At the ML-r²SCAN+rVV10 level, AgGaSiSe4 (I-4, #82) shows a phonon free energy F_ph(50 K) of 31.3 meV/atom.